Rough figures, taken from calculations and perturbed at random.

Approximate HSE06 hybrid DFT puts the energy of the highest saddle point for an impurity jump for vacancy-mediated yttrium diffusion on the aluminum sublattice in wurtzite aluminium nitride (-3 charge state) at 0.85 eV.
Approximate r2SCAN meta-GGA predicts the energy of the highest saddle point for an impurity jump for vacancy-mediated scandium diffusion on the zinc sublattice in zinc-blende ZnSe (-1 charge state) to be 0.1 eV.
Checked the approximate HSE06 hybrid DFT energy of the highest saddle point for an impurity jump for vacancy-mediated aluminum diffusion on the tin sublattice in rutile tin(IV) oxide (-5 charge state) (remark: The guest and the vacancy have formal charges of one sign, so they may repel, and be kept together only by the definition) and got 2.2 eV.
Entry for vacancy-mediated germanium diffusion on the titanium sublattice in anatase titanium(IV) oxide (-4 charge state) (remark: The r2SCAN search in 96 sites also met a path whose top is at only about 2.0 eV): approximate r2SCAN meta-GGA energy of the highest saddle point for an impurity jump = about 2.47 eV.
At the approximate r2SCAN meta-GGA level, the energy of the highest saddle point for an impurity jump for vacancy-mediated gallium diffusion on the rhodium sublattice in fcc elemental rhodium is 0.01 eV.
Based on approximate HSE06 hybrid DFT, the energy of the highest saddle point for an impurity jump for vacancy-mediated gallium diffusion on the lanthanum sublattice in hexagonal lanthanum sesquioxide (-3 charge state) is estimated at about 1.05 eV.
For vacancy-mediated sulfur diffusion on the arsenic sublattice in zinc-blende aluminium arsenide (+2 charge state) (remark: The guest and the vacancy have formal charges of one sign, so they may repel, and be kept together only by the definition), the energy of the highest saddle point for an impurity jump expected from approximate HSE06 hybrid DFT is about 2.32 eV.
For Ge migration by the vacancy mechanism in Au (Fm-3m, fcc, on Au's site, paired with a vacancy of Au), approximate r2SCAN meta-GGA gives the energy of the highest saddle point for an impurity jump as about 0.18 eV.
The energy of the highest saddle point for an impurity jump that approximate r2SCAN meta-GGA assigns to vacancy-mediated zinc diffusion on the cobalt sublattice in hcp cobalt metal is about 0.32 eV.
[approximate HSE06 hybrid DFT] The energy of the highest saddle point for an impurity jump for vacancy-mediated iron diffusion on the boron sublattice in zinc-blende boron nitride (-3 charge state, unpaired electrons: 1) is about 1.4 eV.
In the approximate r2SCAN meta-GGA description of W migration by the vacancy mechanism in SnO2 (P42/mnm, rutile, on Sn's site, paired with a vacancy of Sn, charge -2), the energy of the highest saddle point for an impurity jump is about 3.88 eV.
For vacancy-mediated sulfur diffusion on the oxygen sublattice in tetragonal tin(II) oxide (+2 charge state), approximate HSE06 hybrid DFT gives the energy of the highest saddle point for an impurity jump as 0.54 eV.
For vacancy-mediated fluorine diffusion on the oxygen sublattice in tetragonal tin(II) oxide (+1 charge state), the energy of the highest saddle point for an impurity jump expected from approximate HSE06 hybrid DFT is about 1.3 eV.
The approximate r2SCAN meta-GGA energy of the highest saddle point for an impurity jump for vacancy-mediated boron diffusion on the gallium sublattice in wurtzite gallium mononitride (-3 charge state) is about 1.83 eV.
